In6Ni2BaO12 (space group #174); ML-r2SCAN shifted to the HSE06 gap; predicted absorption threshold measured from the band-gap energy 0.893 eV
Ge4TeS3 (space group Pmn21); ML-r2SCAN+rVV10 shifted to the HSE06 gap; predicted absorption threshold measured from the band-gap energy 0.113 eV
Ba2RbIO6 (space group #148); ML-r2SCAN shifted to the HSE06 gap; predicted absorption threshold measured from the band-gap energy 0.728 eV
TlScS2 (space group R-3m); ML-r2SCAN+rVV10 shifted to the HSE06 gap; predicted absorption threshold measured from the band-gap energy 1.407 eV
Sb6H14Cl5MoN2S2 (space group #2); ML-r2SCAN+rVV10 shifted to the HSE06 gap; predicted absorption threshold measured from the band-gap energy 0.251 eV
MnCaI4 (space group #12); ML-r2SCAN+U+rVV10 shifted to the HSE06 gap; predicted absorption threshold measured from the band-gap energy 0.492 eV
MgK6S4 (space group #186); ML-r2SCAN+rVV10 shifted to the HSE06 gap; predicted absorption threshold measured from the band-gap energy 0.101 eV
SnThBa2O6 (space group #87); ML-r2SCAN+U shifted to the HSE06 gap; predicted absorption threshold measured from the band-gap energy 0.435 eV
bismuth sulphate (space group #15); ML-r2SCAN shifted to the HSE06 gap; predicted absorption threshold measured from the band-gap energy 0.089 eV
MnThSb (space group #14); ML-r2SCAN shifted to the HSE06 gap+SOC; predicted absorption threshold measured from the band-gap energy 0.167 eV
BiNaRbCs (space group #161); ML-r2SCAN+rVV10 shifted to the HSE06 gap; predicted absorption threshold measured from the band-gap energy 0.237 eV
Li3SrReN3 (space group R-3); ML-r2SCAN shifted to the HSE06 gap; predicted absorption threshold measured from the band-gap energy 0.135 eV
Cd17Br32 (space group #148); ML-r2SCAN+rVV10 shifted to the HSE06 gap; predicted absorption threshold measured from the band-gap energy 0.496 eV
C9H18ClSe (space group P21); ML-r2SCAN+rVV10 shifted to the HSE06 gap; predicted absorption threshold measured from the band-gap energy 0.063 eV
BaCuSnO4 (space group Pmmn); ML-r2SCAN shifted to the HSE06 gap; predicted absorption threshold measured from the band-gap energy 0.171 eV
Hg2Zn3S5 (space group Imm2); ML-r2SCAN shifted to the HSE06 gap; predicted absorption threshold measured from the band-gap energy 0.063 eV
AgTaK4S6 (space group #70); ML-r2SCAN+rVV10 shifted to the HSE06 gap; predicted absorption threshold measured from the band-gap energy 0.082 eV
U3KCs2Sb3O18 (space group #38); ML-r2SCAN shifted to the HSE06 gap; predicted absorption threshold measured from the band-gap energy 0.371 eV
Se20H16ClSO (space group #2); ML-r2SCAN+rVV10 shifted to the HSE06 gap; predicted absorption threshold measured from the band-gap energy 0.143 eV
Ti4CuY2O12 (space group #15); ML-r2SCAN shifted to the HSE06 gap; predicted absorption threshold measured from the band-gap energy 0.182 eV
NiTi2Na12CsO12 (space group #2); ML-r2SCAN shifted to the HSE06 gap; predicted absorption threshold measured from the band-gap energy 0.199 eV
MoW7Se16 (space group #187); ML-r2SCAN+rVV10 shifted to the HSE06 gap; predicted absorption threshold measured from the band-gap energy 0.364 eV
TlAsIn2Cl6 (space group #146); ML-r2SCAN+rVV10 shifted to the HSE06 gap; predicted absorption threshold measured from the band-gap energy 0.131 eV
Ge2As3RuO8 (space group #12); ML-r2SCAN+rVV10 shifted to the HSE06 gap; predicted absorption threshold measured from the band-gap energy 0.187 eV